Rough figures, taken from calculations and perturbed at random

compound  symmetry  system  theory  remark  result
zinc-blende InP  F-43m  C on P's site next to Mg on In's site  approximate HSE06 hybrid DFT  the host may rearrange around C_P–Mg_In(+2)  transition level above valence band (+2/-1) -0.05 eV
m-ZrO2  -  pair made of Zr-site Ge and Zr-site Ti  approximate HSE06 hybrid DFT  -  transition level above valence band (-2/-3) 4.23 eV
c-BAs  -  pair made of a vacant B site and H in an interstitial position  approximate HSE06 hybrid DFT  at or just beyond a band edge in HSE06  transition level above valence band (+1/0) 0.02 eV
monoclinic HfO2  -  vacant O site  approximate HSE06 hybrid DFT  -  transition level above valence band (+1/0) 4.05 eV
alpha-quartz SiO2  P3221  S on O's site next to a vacancy of O  approximate HSE06 hybrid DFT  -  transition level above valence band (0/-1) 8.2 eV
2H-WSe2  -  pair made of Se-site Cl and a vacant Se site  approximate HSE06 hybrid DFT  -  transition level above valence band (0/-1) 1.2 eV
alpha-Al2O3  -  pair made of O-site C and Al-site La  approximate HSE06 hybrid DFT  C_O–La_Al(-2) has rearranged away from the named sites  transition level above valence band (-1/-2) 4.82 eV
rutile GeO2  P4_2/mnm  Ge-site Ga  approximate HSE06 hybrid DFT  -  transition level above valence band (0/-1) -0.69 eV
cubic GaAs  -  pair made of antisite Ga on the As sublattice and Ga-site In  approximate HSE06 hybrid DFT  -  transition level above valence band (-1/-2) 1.14 eV
w-AlN  -  interstitial N  approximate HSE06 hybrid DFT  -  transition level above valence band (-1/-3) 4.88 eV
4H-SiC  -  pair made of C-site F and O in an interstitial position  approximate HSE06 hybrid DFT  -  transition level above valence band (+1/0) 2.86 eV
beta-Si3N4  P63/m  O on N's site next to a vacancy of N  approximate HSE06 hybrid DFT  O_N–v_N(-2) has rearranged away from the named sites  transition level above valence band (-1/-2) 4.27 eV
wurtzite GaN  P63mc  Zn on Ga's site  approximate HSE06 hybrid DFT  -  transition level above valence band (0/-1) -0.44 eV
zinc-blende GaP  F-43m  Zn on Ga's site next to Zn on Ga's site  approximate HSE06 hybrid DFT  -  transition level above valence band (-1/-2) 0.88 eV
cubic diamond (C)  -  Be–vacancy pair  approximate HSE06 hybrid DFT  -  transition level above valence band (+1/0) 0.08 eV
c-In2O3  -  pair made of In-site Ga and F in an interstitial position  approximate HSE06 hybrid DFT  Ga_In–F_i(+2) can rearrange into a lower defect; Ga_In–F_i(+1) can rearrange into a lower defect; Ga_In–F_i(+1) is lower with its parts further apart; Ga_In–F_i can rearrange into a lower defect  transition level above valence band (+2/+1) 0.19 eV
zinc-blende AlAs  F-43m  pair made of Al-site Si and a vacant Al site  approximate HSE06 hybrid DFT  Si_Al–v_Al can rearrange into a lower defect  transition level above valence band (-1/-2) 0.82 eV
anatase TiO2  I4_1/amd  O-site N  approximate HSE06 hybrid DFT  the host may rearrange around N_O(+7); N_O(+7) may not be converged  transition level above valence band (+7/+5) 1.38 eV
HfZrO4  Pc  pair made of Hf-site La and Zr-site La, ordered alloy  approximate HSE06 hybrid DFT  the host may rearrange around La_Hf–La_Zr(+2); the host may rearrange around La_Hf–La_Zr(+1)  transition level above valence band (+2/+1) 1.08 eV
diamond cubic Si  -  pair made of a substitutional Al impurity and a substitutional Se impurity  approximate HSE06 hybrid DFT  at or just beyond a band edge in HSE06  transition level above valence band (0/-1) 0.98 eV
A-type La2O3  -  pair made of La-site Ge and La-site Ge  approximate HSE06 hybrid DFT  -  transition level above valence band (0/-2) 3.42 eV
sinoite (Si2N2O)  -  vacant Si site  approximate HSE06 hybrid DFT  the host may rearrange around v_Si(-2); v_Si(-3) may not be converged; v_Si can rearrange into a lower defect  transition level above valence band (-2/-3) 3.93 eV
fluorite CaF2  -  pair made of F-site O and interstitial F  approximate HSE06 hybrid DFT  -  transition level above valence band (0/-1) 3.97 eV